# Learned estimates of DFT results for possibly hypothetical materials (not simulated directly)

Calculations on Zr2SnRh (P4/mmm) with ML-r²SCAN yield a permittivity at 633 nm (ε1) of 0.
With ML-r²SCAN, we obtain for Sr2MgP2 (#72) a r2SCAN gap without the coupling of 1.6 eV.
With ML-r2SCAN shifted to the HSE06 gap, we obtain for wurtz-stannite Li2CdGeS4 a Abbe number of 18.
With ML-r²SCAN, we obtain for Ge3Mg4Pt4 (#71) an elastic constant (C33) of 167 GPa.
With ML-r²SCAN, we obtain for Cs2NaLaF6 (Fm-3m) an elastic constant (C44) of 17 GPa.
With ML-r²SCAN, we obtain for Ba3RuO5 (#14) a largest atomic moment of 1.1 μB.
Calculations on Pd9Ga2Sb (#123) with ML-r²SCAN yield a states at the Fermi level of 0.65 per eV per atom.
With ML-r²SCAN, we obtain for Li5Sc6Sn5Rh6 (#107) a Debye temperature of 344 K.